VZn7 [I4/mmm, #139] by ML-LDA → shear modulus G 50 GPa
Al(001) on a Sr-ended orthorhombic perovskite-type SrZrO3(101) substrate by ML-r2SCAN+rVV10 (remark: this method failed a lab check) → interface separation energy 1.19 J m⁻²
CoSi2 on GaP(110) by ML-r2SCAN → areal energy density of the interface 1.42 J m⁻²
two-layer AlSe (bulk space group 194) by ML-r2SCAN+rVV10 (remark: this method failed a lab check) → separation energy per unit area 0.224 J m⁻²
Y2Zr8ZnCo2Rh [R-3, #148] by ML-r2SCAN → shear modulus G 31.6 GPa
Cd2BeO3 [Imm2, #44] by ML-HSE06 → electronic part of the relative permittivity (εel) 4.16
Ti3SiC2 on CdZnTe2(001) by ML-r2SCAN → areal energy density of the interface -0.82 J m⁻²
CaO(100) grown on KN3(001) by ML-r2SCAN+rVV10 (remark: this method failed a lab check) → work of separation per unit area 0.38 J m⁻²
cadmium tetrabromoaluminate [Pc, #7] by ML-r2SCAN+rVV10 → enthalpy of formation -1.20 eV/atom
TiRu(110) grown on PbTe(100) by ML-r2SCAN+rVV10 (remark: this method failed a lab check) → work of separation per unit area 2.11 J m⁻²
Sr2GaInTe5 [Cmc21, #36] by ML-r2SCAN+rVV10 → estimated band gap 0.80 eV
C7H9Br4NTi [Aea2, #41] by ML-r2SCAN+rVV10 → shear modulus G 5.2 GPa
Mg2ScGaB6O14 [P-1], neutral O vacancy, O-rich by ML-r2SCAN → ΔEf 5.92 eV
C6H4Cu2N4S2 [P21/c, #14] by ML-r2SCAN+rVV10 → hole effective mass 5.7 m_0
TmGa(PO4)2 [I-4m2, #119], (1 0 0) facet by ML-r2SCAN (remark: 4f levels left out) → ionisation energy 7.97 eV
Sn in Mo at 500 K by ML-r2SCAN → Gibbs energy of GB segregation -0.94 eV
AlSb/AlxGa1−xN (x = 0.6875) heterojunction, (0001) orientation, at the in-plane lattice constant of GaN by ML-HSE06 + SOC (remark: this method failed a lab check) → CBO (Al0.6875Ga0.3125N relative to AlSb) 0.71 eV
Rb8Cr3FeAg4F24 [Pcca, #54] by ML-r2SCAN+U and HSE06 → total (electronic + ionic) dielectric constant 7.8
LaIrSbO6 [P312, #149] by ML-r2SCAN → estimated band gap 0.28 eV
Rb2SnF4 [Pnma], (001) surface, from the bulk band edges by ML-HSE06 → ionisation energy 5.33 eV
a-Si0.81Zr0.19O0.44N1.04 by ML-r2SCAN+rVV10 (remark: a learned potential made the glass) → Young's modulus 180 GPa
magnesium indium oxide [I-4, #82] by ML-r2SCAN → estimated band gap 1.99 eV
SrLaMgAsO6 [P4/nmm, #129], V(O)^{×}, under oxygen-rich conditions by ML-r2SCAN → ΔEf 4.40 eV
K3Ac2Ag3Bi4F24 [Pmmm, #47] by ML-r2SCAN → hole effective mass 15.3 m_0
GaN channel with an Al0.9Pr0.1O1.5 dielectric by ML-r2SCAN with hybrid band edges (remark: a learned potential made the glass; this method failed a lab check; 4f levels left out) → CBO (Al0.9Pr0.1O1.5 relative to GaN) 2.49 eV
AlAs1−xPx (x = 0.125)/ZnxMg1−xSe (x = 0.6875) heterojunction, (001) orientation, at the in-plane lattice constant of GaAs by ML-HSE06 + SOC (remark: this method failed a lab check) → CBO (Zn0.6875Mg0.3125Se relative to AlAs0.875P0.125) -0.06 eV
Eu2Re6S11 [R-3c, #167] by ML-r2SCANh → enthalpy of formation -1.08 eV/atom
MgIn4P4Te [P3m1, #156], (01-12) facet, from the bulk band edges by ML-r2SCAN+rVV10 → ionisation energy 5.11 eV
Ru2GeO7 [P2] by ML-r2SCAN+rVV10 → estimated band gap 0.23 eV
Zr6ZnN [P-1], neutral N vacancy, N-rich by ML-r2SCAN → ΔEf 4.27 eV
AlN(0001)A on top of SrZn2P2(0001) by ML-r2SCAN+rVV10 with HSE06 band edges → VBO (AlN relative to SrZn2P2) -2.30 eV
monolayer WSSe (S side down) on NiAl(110) by ML-r2SCAN+rVV10 → unrelaxed interfacial cleavage energy 0.65 J m⁻²